Ba3Rh2H12 (barium rhodium hydride) (P42_12); ML-r²SCAN; vibrational frequency with the highest IR intensity 1542 1/cm
Ti5Ni4Ge (titanium nickel germanide) (P4/mmm); ML-r²SCAN; Debye temperature TD 366 K
Na3Ba2UTe6 (sodium barium uranium telluride) (C2/m); ML-r2SCAN+rVV10; formation energy with SOC -1.4 eV per atom
AgAl7Co2Si4Ti4 (Pmmn); ML-r²SCAN; Young modulus 210 GPa
Sr2Cu5Si4 (C2/m); ML-r²SCAN; absorption cross section per unit volume of a small sphere in water from 400 to 700 nm 18 μm²/μm³
Rb2CuMnCl6 (I4/mmm); ML-r²SCAN; FM stabilisation energy against the most favourable competing order -2 meV per magnetic atom
As2Ba5Bi2N6Sn2 (Pbam); ML-r2SCAN+rVV10 and r2SCAN; Froehlich coupling parameter of the electron polaron 0.9
AgPtAuZn (P-4m2); ML-r²SCAN; αs (opaque sample) 30 %